Formula  Space group  System  Theory  Effective mass of electrons [m0]
RbKLi2Te2  P4mm  -  ML-r²SCAN+rVV10  0.28
Nb11Tc7O52  P1  -  ML-DFT (r2SCAN)  2.8
LiCeAgBr4F2  P3m1  -  ML-r²SCAN+rVV10  38
Cu3VF6  P4/mnc  -  ML-r²SCAN+U  6.0
CaZnSi2P4  I-4  -  ML-r²SCAN+rVV10, without spin-orbit coupling, over all directions  0.45
C26H34N2O4  P1  -  ML-r²SCAN+rVV10  6.3
C4H4N2OS  Cmcm  -  ML-r²SCAN+rVV10  3.1
C9H8N4O2S  P-1  -  ML-DFT (r2SCAN)  6.6
Ag48PbS23  Amm2  -  ML-DFT (r2SCAN)  0.38
KOH·H2O  P2_1/c  -  ML-DFT (r2SCAN)  0.49
GdO(NO3)  R-3m  -  ML-r²SCAN+U  4.6
Y7Mn4Fe3O19  P-1  -  ML-r²SCAN+U  8.4
MgSn2Te3  Fddd  -  ML-r²SCAN+rVV10  0.211
C10H8N6O4Tl2  P21/c  -  ML-r²SCAN+rVV10  3.8
Sr4GeP4  P42/nmc  -  ML-r²SCAN+rVV10  0.55
Cs3CrF7  Pbam  -  ML-r²SCAN+U  36
Zn9Hg3Te4Se8  I213  carriers: electrons  ML-HSE06 with spin-orbit coupling where it matters, over all directions  0.128
Na6MgF8  P4mm  -  ML-DFT (r2SCAN)  0.60
Al3GaFe3O6F6  R3m  -  ML-r²SCAN+U  0.54
MgLi5Se7F  R3m  -  ML-r²SCAN+U  0.37
Ac3AlTe6  Cmc2_1  -  ML-r²SCAN+rVV10  0.63
AgLa3SnS7  P6_3  -  ML-DFT (r2SCAN)  1.39
Mg4CrO4N  Immm  -  ML-r²SCAN+rVV10  2.29
C24H28YN8PrS4  I-4  -  ML-r²SCAN+rVV10  5.0